1. Na2SbNpSe4 (space group P2/m): ML-r²SCAN+rVV10 shifted to the HSE06 gap real part of the complex refractive index at 589 nm 3.36
2. intermetallic Pt₂Ag₅Hf₄ (space group Cm): ML-r²SCAN cohesive energy including spin-orbit coupling 4.90 eV/atom